Rough figures, taken from calculations and perturbed at random.

Result for the vacancy-B pair (V<sub>Ga</sub>–B<sub>Ga</sub>) in hexagonal GaN (remark: B_Ga–v_Ga can rearrange into a lower defect), approximate DFT-HSE06 level, association energy (positive = bound) for E<sub>F</sub> at midgap: about 0.57 eV.
Our approximate DFT-HSE06 estimate of the metastable (-/2-) defect level below the bottom of the conduction band for B on Si's site next to interstitial F in 4H-SiC (P63mc) (remark: B_Si–F_i can rearrange into a lower defect) is about 1.21 eV.
The approximate DFT-HSE06 functional places the association energy (positive = bound) for Ge<sub>Al</sub><sup>-</sup> + Zr<sub>Al</sub><sup>+</sup> → (Ge<sub>Al</sub>-Zr<sub>Al</sub>)<sup>0</sup> for the Zr-Ge pair (Zr<sub>Al</sub>–Ge<sub>Al</sub>) in w-AlN at about 1.57 eV.
The (2-/3-) defect level above the top of the valence band obtained with approximate DFT-r2SCAN for the W-Ba pair (W<sub>Hf</sub>–Ba<sub>Hf</sub>) in monoclinic HfO<sub>2</sub> (remark: some electrons of Ba_Hf–W_Hf(-3) may be the host's own) is about 4.87 eV.
Within approximate DFT-HSE06, the (0/-) defect level above the top of the valence band for the vacancy-Na pair (V<sub>F</sub>–Na<sub>Ca</sub>) in cubic CaF<sub>2</sub> comes to about 8.43 eV.
Property: interfacial work of separation; system: TiAl (101)/Hf-terminated SrHfO<sub>3</sub> (101) (remark: this method failed a lab check: a work of adhesion's change between two substrates); approximate r²SCAN+rVV10 value: about 1.67 J m⁻².
For the association energy (positive = bound) for La<sub>Al</sub><sup>0</sup> + V<sub>O</sub><sup>2+</sup> → (La<sub>Al</sub>-V<sub>O</sub>)<sup>2+</sup> for La on Al's site next to a vacancy of O in α-Al2O3 (R-3c), the approximate PBE0 value is about 2.89 eV.
Question: For diffusion of interstitial Cl in calcium fluoride (CaF<sub>2</sub>) (Fm-3m, No. 225, fluorite-type, charge state +1), what is the ΔE<sub>m</sub> for 3D migration in approximate DFT-r2SCAN? Answer: about 0.90 eV.
Method: approximate r²SCAN with HSE06 band edges; property: hole injection barrier; structure: crystalline PtRu on amorphous HfO2 with 2 O/nm² between them (remark: a learned potential made the glass; doubtful); value: about 2.50 eV.
